# Machine-learning estimates for possibly hypothetical materials (not calculations)

According to ML-DFT-r2SCAN, VMo4GeB2 [I4/mcm] has an electrical resistivity at 300 K of 34.8 μΩ-cm. At the ML-DFT-r2SCAN level, Ta2MnCo2Ge [P-1] shows an electrical resistivity at 300 K of 136 μΩ-cm.